Approximate values from a learned model for possibly hypothetical materials

## La6 Mn1 Mo4 N11 (P21/m, no. 11)
ML-DFT-HSE06 results
predicted E_g: 0.00 eV

## Ge/GaAs0.3125Sb0.6875 on Ge(110)
ML-HSE06 with spin–orbit coupling results
remark: this method failed a lab check
VBO (Ge relative to GaAs0.3125Sb0.6875): -0.27 eV